Surrogate-model predictions

ML-predicted r2SCAN predicts that the +6 state of W on interstitial sites in rhombohedral LaAlO3 has a migration barrier of 3.54 eV.